Compound, Space group, System, Method, Remark, Result
RaNi2(PO4)2(01-1) slab, "P-1, #2", -, ML-r2SCAN+U, -, ionization energy 6.36 eV
RbUSbS6, "P41, #76", temperature: 300, ML-DFT (r2SCAN), -, mean lattice thermal conductivity with one isotope of each element at 300 K by the Boltzmann equation in r2SCAN 0.45 W/(m K)
Sr6InAu2N, "R3, #146", -, ML-DFT (r2SCAN), -, energy of formation -0.59 eV/atom
Mn7Pt9(114) slab, "I4/mmm, #139", -, ML-DFT (r2SCAN), -, surface energy 1.87 J/m2
Zn3GaAlSe6, "R3, #146", iridium substituting for zinc (Ir_{Zn}), ML-r2SCAN with HSE06 band edges, further charges may be stable, transition level above valence band (+1/0) 0.80 eV
Sb (0001)/ML GaSe, -, -, ML-r2SCAN+rVV10, -, unrelaxed work of separation 0.22 J/m²
Gd3VO7, "C2221, #20", -, ML-r2SCAN+U and HSE06, -, electronic permittivity 4.81
Co2V, "Pnma, #62", -, ML-PBEsol + SOC, -, phonon-limited resistivity at 300 K 58 μΩ cm
In3AlAs4(110) slab, "P-43m, #215", -, ML-DFT (r2SCAN), -, surface energy 0.65 J/m2
amorphous Zr65Al35 oxide, -, -, ML-DFT (r2SCAN), a learned potential made the glass, static dielectric constant 18.7
non-crystalline Sn0.66Nb0.15B0.12W0.07O2.08, -, -, ML-r2SCAN+rVV10, a learned potential made the glass, Young's modulus 104 GPa
TiGa14Al(110) slab, "Cmmm, #65", -, ML-DFT (r2SCAN), -, surface energy 0.59 J/m2
YAg6Cl5, "Cmmm, #65", -, ML-DFT (r2SCAN), -, plasma frequency 3.00 eV
amorphous Se48Si44Hf8 oxide, -, -, ML-r2SCAN+rVV10, a learned potential made the glass, Young's modulus 50.7 GPa
Cr2SeSCl2, Pmm2, -, ML-r2SCAN+rVV10, -, energy of formation -1.22 eV/atom
a-SiO2/a-HfO2 heterostructure with a ternary oxide interlayer of 75 cation% Tm and 25 cation% P, -, -, ML-DFT (r2SCAN), a learned potential made the glass; this method failed a lab check; the HfO2 is largely crystalline, threshold shift -0.260 V